These calculated values have been blurred a little, so none is exact.

For Cl_O-Zn_Ga in β-Ga2O3, approximate HSE06 hybrid DFT gives the trap depth Ec − Et (2+/1+) as 4.0 eV.
The approximate r2SCAN (VASP, relaxed) functional places the E_seg relative to the bulk for Si-site Ga at the junction of amorphous Ti0.50Si0.50 with Si (wide sample no. 3, plane 2, site no. 6, local environment: 2 Ti, 4 Si) at about -0.98 eV.
For carbon substituted for germanium or silicon at the interface of Si0.5Ge0.5 grown on Si(111) (2D concentration of 0.65×10¹⁴ atoms per cm²) (remark: the alloy is an ordered stand-in), the impurity segregation energy (interface minus bulk Si0.5Ge0.5) at the approximate r2SCAN meta-GGA level of theory is about -0.1 eV.
Entry for As migration by the interstitial mechanism in ZrO2 (P21/c, monoclinic, charge +5): approximate r2SCAN meta-GGA upper-bound migration barrier for 3D percolation = about 3.2 eV.
The band offset shift (InAs − GaSb) obtained with approximate HSE06 hybrid DFT for Cl as an interstitial at the interface of InAs on GaSb(001) (1.33×10¹⁴ per cm²) is 0.2 eV.
What does approximate PBE0 give for the trap level Et − Ev (1+/1−) of Mg_Zr-Nb_Zr in baddeleyite (ZrO2) (remark: the host may rearrange around Mg_Zr–Nb_Zr(+1))? 1.32 eV.
Modelling Na in Ta at 500 K with approximate r2SCAN meta-GGA, one finds that the E_seg,min is about -1.07 eV.
